Surrogate-model predictions for possibly hypothetical materials (not simulated directly)

Formula	Space group	System	Method	Result
Li6TmIn6Ge10W6	Cm	(010) surface	ML-RPBE	RPBE adsorption energy of N -0.52 eV
tetragonal TaTiNa (001) surface	P4/nmm, tetragonal	-	an ML model of the study of adsorption in HSE06+D4 (starting from r2SCAN's structures)	adsorption energy ΔE_N calculated with HSE06+D4 -0.30 eV
hexagonal BaAuAs (10-12) surface	P6_3/mmc, hexagonal	-	ML-DFT (r2SCAN)	adsorption energy E_ads of H at the r2SCAN level -0.21 eV
orthorhombic LaAlO3 (210) surface	Pnma, orthorhombic	-	an ML model of the study of adsorption in HSE06 (starting from r2SCAN's structures)	E_ads(H) from HSE06 1.03 eV
tetragonal YNiBN (101) surface	P4/nmm, tetragonal	-	ML-RPBE	RPBE adsorption energy of CO -1.59 eV
tetragonal ScNi9Sb2 (110) surface	P4/mmm, tetragonal	-	ML-DFT (r2SCAN)	adsorption energy E_ads of O at the r2SCAN level -1.25 eV
SrGaInTe4	P4/nbm	(100) surface	an ML model of the study of adsorption in HSE06 (starting from r2SCAN+rVV10's structures)	E_ads(H) from HSE06 1.26 eV
Ti3Ir25	R-3m	(0001) surface	an ML model of the study of adsorption in HSE06 (starting from r2SCAN's structures)	adsorption energy E_ads of OH calculated with the HSE06 hybrid functional 0.40 eV
cubic HfO2 (201) surface	Pa-3, cubic	-	an ML model of the study of adsorption in HSE06 (starting from r2SCAN's structures)	adsorption energy E_ads of OH calculated with the HSE06 hybrid functional 1.63 eV
cubic Ti3TaN (111) surface	Pm-3m, cubic	-	ML-RPBE	RPBE adsorption energy of H2O -0.86 eV
Hf6As5W4Se9S4	P2/m	(100) surface	ML-DFT (r2SCAN)	adsorption energy of OH calculated with the r²SCAN functional 0.50 eV
rhombohedral Pd6Al (21-31) surface	R-3m, rhombohedral	-	ML-RPBE	RPBE adsorption energy of H -0.41 eV